ML estimates for known or invented materials.

[ML-r2SCAN] Zr3RhSe (space group Cmcm): plasma frequency = 3.01 eV